A fitted model's guesses for real and hypothetical materials (not first-principles results):

Calculations on YZrO2N in Pna21 with ML-r2SCAN yield a formation energy per atom of -3.10 eV/atom. Calculations on PmYIn4O12 in Pmmm with ML-r2SCAN yield an elastic shear modulus of 62 GPa. Calculations on Li3In13Sn2Bi6Sb6 in Pca21 with ML-r2SCAN+rVV10 yield an estimated energy gap of 0.00 eV. Calculations on Er(OH)Se in P213 with ML-HSE06 (remark: 4f levels left out) yield an estimated energy gap of 3.77 eV.